BeNb2V4Ni2B6Sb12 in Cm
functional: ML-DFT (r2SCAN)
ratio of bulk modulus to shear modulus: 1.30

La3Ag2In9 in Immm
functional: ML-DFT (r2SCAN)
ratio of bulk modulus to shear modulus: 2.02

Sr2IrGa3 in P63/mmc
functional: ML-DFT (r2SCAN)
ratio of bulk modulus to shear modulus: 1.53

C4H14CdN2O10P2 in P21
functional: ML-r2SCAN+rVV10
ratio of bulk modulus to shear modulus: 2.34

Sr2Sc2S5 in P4_2/mnm
functional: ML-DFT (r2SCAN)
ratio of bulk modulus to shear modulus: 2.37

LiPuZr5Ag2Ge3 in P6_3/mcm
functional: ML-DFT (r2SCAN)
ratio of bulk modulus to shear modulus: 2.14

BaRhGe2 in Cmcm
functional: ML-DFT (r2SCAN)
ratio of bulk modulus to shear modulus: 2.50

SrTi4Ni4 in I4/m
functional: ML-DFT (r2SCAN)
ratio of bulk modulus to shear modulus: 2.81